Surrogate-model predictions for real and hypothetical materials:

Task: estimate the ML-r²SCAN with HSE06 band edges result for an Er atom occupying a Pd lattice site in Ge1 Mg2 O6 Pd1 (R3, No. 146) (in the growth that favours it most) (remark: further charges may be stable).
Answer: energy of formation for net charge 0 with the electron chemical potential at the VBM 3.29 eV

Task: estimate the ML-r²SCAN+rVV10 with HSE06 band edges result for a Zn atom occupying a Cu lattice site in Cu2 Si1 Te3 (Cc, No. 9) (in the growth that favours it most) (remark: further charges may be stable).
Answer: energy of formation for net charge 0 with the electron chemical potential at the VBM 1.17 eV

Q: What does ML-r²SCAN with HSE06 band edges give for an O atom occupying a N lattice site in N3 Sr2 Ta1 (C2/c, No. 15) (in the growth that favours it most) (remark: further charges may be stable)?
A: The energy of formation for net charge 0 with the electron chemical potential at the VBM is 1.05 eV.

Task: estimate the ML-r²SCAN with HSE06 band edges result for a N atom occupying an O lattice site in Cd1 K2 O2 (Pbcn, No. 60) (in the growth that favours it most) (remark: further charges may be stable).
Answer: energy of formation for net charge 0 with the electron chemical potential at the VBM 2.94 eV

Q: What does ML-r²SCAN with HSE06 band edges give for Te on As's site in ZnAs (Pbca) (in the growth that favours it most) (remark: further charges may be stable)?
A: The energy of formation for net charge 0 with the electron chemical potential at the VBM is 1.66 eV.

Q: What does ML-r²SCAN+rVV10 with HSE06 band edges give for antisite Sb on the S sublattice in Ag1 Ga3 S2 Sb2 (P-4m2, No. 115) (in the growth that favours it most) (remark: further charges may be stable)?
A: The energy of formation for net charge 0 with the electron chemical potential at the VBM is 0.74 eV.

Q: What does ML-r²SCAN with HSE06 band edges give for S on O's site in Ba2InNbO6 (P21/c) (in the growth that favours it most) (remark: further charges may be stable)?
A: The energy of formation for net charge 0 with the electron chemical potential at the VBM is 1.88 eV.

Q: What does ML-r²SCAN with HSE06 band edges give for a Ti atom occupying an Al lattice site in mullite-type Bi2Al4O9 (in the growth that favours it most) (remark: further charges may be stable)?
A: The energy of formation for net charge 0 with the electron chemical potential at the VBM is 1.44 eV.

Q: What does ML-r²SCAN with HSE06 band edges give for a Cu-site vacancy in Cu2 Ge1 Hg1 S4 (I-42m, No. 121) (in the growth that favours it most) (remark: further charges may be stable)?
A: The energy of formation for net charge 0 with the electron chemical potential at the VBM is 0.83 eV.

Q: What does ML-r²SCAN+rVV10 with HSE06 band edges give for Sb vacancy in Sb2TeSe2 (P-3c1) (in the growth that favours it most) (remark: further charges may be stable)?
A: The energy of formation for net charge 0 with the electron chemical potential at the VBM is 0.66 eV.

Task: estimate the ML-r²SCAN with HSE06 band edges result for antisite Mo on the Er sublattice in Cl1 Er1 Mo1 O4 (P21/c, No. 14) (in the growth that favours it most) (remark: further charges may be stable).
Answer: energy of formation for net charge 0 with the electron chemical potential at the VBM 1.90 eV

Task: estimate the ML-r²SCAN with HSE06 band edges result for Te on Bi's site in Bi12TiO20 (I23) (in the growth that favours it most) (remark: further charges may be stable).
Answer: energy of formation for net charge 0 with the electron chemical potential at the VBM 1.56 eV

Q: What does ML-r²SCAN with HSE06 band edges give for a Si-site vacancy in Cu2 Hg1 S2 Se2 Si1 (C2, No. 5) (in the growth that favours it most) (remark: further charges may be stable)?
A: The energy of formation for net charge 0 with the electron chemical potential at the VBM is 3.19 eV.

Task: estimate the ML-r²SCAN+rVV10 with HSE06 band edges result for an O atom occupying an As lattice site in As3 Ge2 Si1 (C2/m, No. 12) (in the growth that favours it most) (remark: further charges may be stable).
Answer: energy of formation for net charge 0 with the electron chemical potential at the VBM 2.99 eV

Task: estimate the ML-r²SCAN with HSE06 band edges result for a Lu atom occupying a Ga lattice site in Ga2 O4 Sr1 (P21/c, No. 14) (in the growth that favours it most) (remark: further charges may be stable).
Answer: energy of formation for net charge 0 with the electron chemical potential at the VBM 1.13 eV

Q: What does ML-r²SCAN with HSE06 band edges give for a Sn atom occupying a Ga lattice site in Ga1 In1 Mg1 O4 (R3m, No. 160) (in the growth that favours it most) (remark: further charges may be stable)?
A: The energy of formation for net charge 0 with the electron chemical potential at the VBM is 1.06 eV.

Task: estimate the ML-r²SCAN+rVV10 with HSE06 band edges result for a Tm atom occupying an In lattice site in Al1 As2 In1 (I-42d, No. 122) (in the growth that favours it most) (remark: further charges may be stable).
Answer: energy of formation for net charge 0 with the electron chemical potential at the VBM 1.65 eV

Task: estimate the ML-r²SCAN+rVV10 with HSE06 band edges result for a Si atom occupying a Ga lattice site in Al2 Ga1 Sb3 (Cc, No. 9) (in the growth that favours it most) (remark: further charges may be stable).
Answer: energy of formation for net charge 0 with the electron chemical potential at the VBM 1.56 eV

Task: estimate the ML-r²SCAN with HSE06 band edges result for the O self-interstitial in monoclinic ZrMo2O8 (C2/c, No. 15) (in the growth that favours it most) (remark: further charges may be stable).
Answer: energy of formation for net charge 0 with the electron chemical potential at the VBM 2.73 eV

Q: What does ML-r²SCAN with HSE06 band edges give for Al on Si's site in Sr2SnSiP4 (I-4) (in the growth that favours it most) (remark: further charges may be stable)?
A: The energy of formation for net charge 0 with the electron chemical potential at the VBM is 1.14 eV.

Q: What does ML-r²SCAN+rVV10 with HSE06 band edges give for a substitutional O atom in N (P-1, No. 2) (in the growth that favours it most) (remark: further charges may be stable)?
A: The energy of formation for net charge 0 with the electron chemical potential at the VBM is 1.50 eV.

Q: What does ML-r²SCAN with HSE06 band edges give for a N atom occupying an O lattice site in Al2 O8 Si2 Sr1 (P-3c1, No. 165) (in the growth that favours it most) (remark: further charges may be stable)?
A: The energy of formation for net charge 0 with the electron chemical potential at the VBM is 2.53 eV.

Task: estimate the ML-r²SCAN with HSE06 band edges result for interstitial F in Hg4Ge2O7F2 (P21/c) (in the growth that favours it most) (remark: further charges may be stable).
Answer: energy of formation for net charge 0 with the electron chemical potential at the VBM 1.73 eV

Task: estimate the ML-r²SCAN with HSE06 band edges result for a Mg atom occupying a Ga lattice site in Ga1 S5 Sc1 Sr2 (Cmc21, No. 36) (in the growth that favours it most) (remark: further charges may be stable).
Answer: energy of formation for net charge 0 with the electron chemical potential at the VBM 1.14 eV